Surrogate-model predictions

## Re(10-10) on top of Sb<sub>2</sub>Te(0001)
surrogate r2SCAN+rVV10 results
work of separation: 2.1 J/m²